Estimates for ideal, clean interfaces

Formula  Theory  Remark  Result
R-3m SrCN2(01-12) on I41/a SrAu2O4(110)  ML-r2SCAN+rVV10  -  work of separation per unit area 1.28 J m⁻²
titanium (0001) deposited on thorium dioxide (111)  ML-r2SCAN+rVV10  this method failed a lab check: a work of adhesion's change between two substrates  interface separation energy 1.86 J m⁻²